Estimates, from a fitted model

# ML-estimated volume per atom [Å^3]; ML-estimated θ_D [K]; ML-estimated room-temperature thermal conductivity [W/(cm K)]; ML-estimated ΔH_f [eV/atom]; ML-estimated bulk modulus [GPa]
Ce1 Pt1 Sb3: 25 217 0.0183 -0.8 91
Bi1 Mo2 O8 Zn1: 13.5 309 0.0145 -1.8 76
Dy1 O3 Pr1: 14.9 397 0.0204 -3.8 150
Cr1 O6 Pt1 Te1 (P2_12_12): 11.1 461 0.096 -1.3 181
NaCuH4C5O7: 10.8 335 0.0219 -0.9 23.0
Ba1 F8 O2 V2: 13.9 261 0.0112 -3.1 28.8
Cs1 O25 P6 Si2 Zr3: 14.3 494 0.0320 -3.0 60
I2 La1 Re3: 25 160 0.0408 -0.45 58
Ba3InTe4I: 38 153 0.0053 -1.6 25.3
Co1 F4 In1: 13.2 339 0.0280 -2.4 82
Pd1 S1 Sn1: 19.4 281 0.0306 -0.58 98
GeH12N2O4Te6: 15.4 201 0.0116 -0.48 16.7
B10 Co1 Lu2: 9.2 709 0.255 -0.54 202
ZnGaCuSe3: 22 264 0.0286 -0.68 67
B1 Br2 F3 H4 O3 S5: 16.9 192 0.0095 -1.0 10.4
Ba1 F7 Mn1 Ta1: 14.3 279 0.0133 -3.4 56
F9H10Cl3NSn (P-1): 12.0 225 0.0094 -1.5 12.6
Ag1 Cd2 In1 S4 (I-42m): 25 208 0.0215 -0.64 55
Ag1 La1 Se2: 26 215 0.0092 -1.5 56
Bi4 Ca1 Cu2 O11 Ti1: 13.3 317 0.0133 -1.7 81
O5 Rb1 Ta1 Ti1: 14.6 405 0.0178 -3.0 102
Hf21 Sn25: 22 250 0.091 -0.47 111
Ba2 O19 Si4 Yb6: 13.1 427 0.0344 -3.6 128
Cs1 Cu3 Dy2 O5: 16.9 278 0.0197 -2.2 88